Surrogate-model predictions for materials that may not exist (not calculations).

With ML-r2SCAN+rVV10, we obtain for TaB(010) deposited on NiAs(10-10) (remark: this method failed a lab check) a work of separation (WoS) of 3.76 J m⁻².
With ML-r2SCAN+rVV10, we obtain for MgPd(110) deposited on Zr5Ge3(0001) (remark: this method failed a lab check) a work of separation (WoS) of 2.67 J m⁻².
With ML-r2SCAN+rVV10, we obtain for I4/mmm VNi3(001) on Fm-3m SnTe(100) (remark: this method failed a lab check) a work of separation (WoS) of 2.58 J m⁻².
With ML-r2SCAN+rVV10, we obtain for ZrOS(110) deposited on As2Se3(001) [C2/m] (remark: this method failed a lab check) a work of separation (WoS) of 0.43 J m⁻².
With ML-r2SCAN+rVV10, we obtain for CaGe2O5(100) deposited on Ga2AsP(100) [zincblende (110)] (remark: this method failed a lab check) a work of separation (WoS) of 1.05 J m⁻².
Calculations on Ba3SiO5(001) deposited on ZrGe2(010) with ML-r2SCAN+rVV10 (remark: this method failed a lab check) yield a work of separation (WoS) of 1.45 J m⁻².
Calculations on Fm-3m TiN(100) on P63/mmc NiSb(10-11) with ML-r2SCAN+rVV10 (remark: this method failed a lab check) yield a work of separation (WoS) of 1.86 J m⁻².
Calculations on Dy(0001) deposited on AlN(11-20) with ML-r2SCAN+rVV10 (remark: this method failed a lab check) yield a work of separation (WoS) of 2.50 J m⁻².
With ML-r2SCAN+rVV10, we obtain for I4/mcm Mo5Si3(110) on P2/c InTaO4(110) (remark: this method failed a lab check) a work of separation (WoS) of 2.09 J m⁻².
With ML-r2SCAN+rVV10, we obtain for K2SO4(001) deposited on YVO4(110) (remark: this method failed a lab check) a work of separation (WoS) of 0.57 J m⁻².
Calculations on SrBi2Ta2O9(110) deposited on Zr2Si(101) with ML-r2SCAN+rVV10 (remark: this method failed a lab check) yield a work of separation (WoS) of 3.09 J m⁻².
Calculations on Ca4Al6O13(100) deposited on cubic ZnS(110) with ML-r2SCAN+rVV10 (remark: this method failed a lab check) yield a work of separation (WoS) of 0.70 J m⁻².
Calculations on R-3m GeSb2Te4(0001) on P63/mmc Ru(0001) with ML-r2SCAN+rVV10 (remark: this method failed a lab check) yield a work of separation (WoS) of 1.87 J m⁻².
With ML-r2SCAN+rVV10, we obtain for ZnTe(100) deposited on WS2(0001) (remark: this method failed a lab check) a work of separation (WoS) of 0.27 J m⁻².
With ML-r2SCAN+rVV10, we obtain for HfB2(0001) deposited on Ge4As2Te7(0001) (remark: this method failed a lab check) a work of separation (WoS) of 2.41 J m⁻².
With ML-r2SCAN+rVV10, we obtain for HfTe2(0001) deposited on RbLaO2(10-14), fit 2 (remark: this method failed a lab check) a work of separation (WoS) of 0.35 J m⁻².
Calculations on P63/mmc Ti(0001) on F-43m InSb(100) with ML-r2SCAN+rVV10 (remark: this method failed a lab check) yield a work of separation (WoS) of 2.71 J m⁻².
With ML-r2SCAN+rVV10, we obtain for I4/mcm Mo5Si3(110) on Im-3m Fe(110) (remark: this method failed a lab check) a work of separation (WoS) of 4.73 J m⁻².
Calculations on Nb21S8(110) deposited on CaTiO3(010) with ML-r2SCAN+rVV10 (remark: this method failed a lab check) yield a work of separation (WoS) of 2.73 J m⁻².
Calculations on FeNi3(100) deposited on AlGa3N4(010) [wurtzite (11-20)] with ML-r2SCAN+rVV10 (remark: this method failed a lab check) yield a work of separation (WoS) of 2.68 J m⁻².
With ML-r2SCAN+rVV10, we obtain for Li2O(111) deposited on CdP2(100) (remark: this method failed a lab check) a work of separation (WoS) of 0.49 J m⁻².
Calculations on hexagonal C(0001) deposited on KMgF3(100) with ML-r2SCAN+rVV10 (remark: this method failed a lab check) yield a work of separation (WoS) of 0.33 J m⁻².
Calculations on Cmcm ScSi(010) on I-4 Ni3P(110) with ML-r2SCAN+rVV10 (remark: this method failed a lab check) yield a work of separation (WoS) of 2.62 J m⁻².
Calculations on Pm-3m CuAu3(100) on P63/mmc Na3As(10-11) with ML-r2SCAN+rVV10 (remark: this method failed a lab check) yield a work of separation (WoS) of 1.34 J m⁻².
Calculations on LiPb(10-11) deposited on LaPd3(100) with ML-r2SCAN+rVV10 (remark: this method failed a lab check) yield a work of separation (WoS) of 2.45 J m⁻².
With ML-r2SCAN+rVV10, we obtain for Hf3Te2(001) deposited on TiAl(001) (remark: this method failed a lab check) a work of separation (WoS) of 1.96 J m⁻².
Calculations on cubic TaN(100) deposited on Ga2AsP(100) [zincblende (110)] with ML-r2SCAN+rVV10 (remark: this method failed a lab check) yield a work of separation (WoS) of 1.51 J m⁻².
With ML-r2SCAN+rVV10, we obtain for Ba3Nb2O8(0001) deposited on NiSi2(111) (remark: this method failed a lab check) a work of separation (WoS) of 0.60 J m⁻².
Calculations on Mo2GaC(10-10) deposited on MgSiAs2(101) with ML-r2SCAN+rVV10 (remark: this method failed a lab check) yield a work of separation (WoS) of 1.36 J m⁻².
With ML-r2SCAN+rVV10, we obtain for RbHoSe2(10-11) deposited on Ta2Se3(10-1) (remark: this method failed a lab check) a work of separation (WoS) of 0.39 J m⁻².
With ML-r2SCAN+rVV10, we obtain for Li(100) deposited on hexagonal NbN(10-10) (remark: this method failed a lab check) a work of separation (WoS) of 2.14 J m⁻².
With ML-r2SCAN+rVV10, we obtain for I4/mcm CuAl2(110) on P-6m2 TaN(10-10) (remark: this method failed a lab check) a work of separation (WoS) of 2.03 J m⁻².